Properties predicted by machine learning for real and hypothetical materials (not simulated directly)

## GaAs₀.₈₇₅P₀.₁₂₅/Al₀.₇₅Ga₀.₂₅As₀.₈₇₅P₀.₁₂₅ heterostructure on GaAs(001)
ML-HSE06+SOC results
remark: this method failed a lab check
hole barrier from the first layer into the second: 0.4 eV

## P-6m2 WN(0001)/Ia-3 AgSbF₆(100) junction
ML-r2SCAN+rVV10 results
remark: this method failed a lab check
work of separation: 2.4 J/m²